Machine-learning estimates, not calculations

rhombohedral RbHoSe2(10-14) deposited on rhombohedral RbTbSe2(10-14) by surrogate r2SCAN+rVV10 → work of separation (WoS) 0.89 J/m^2
Fm-3m ScB12(111) on Fd-3m LaMg2(111) by surrogate r2SCAN+rVV10 → work of separation (WoS) 4.59 J/m^2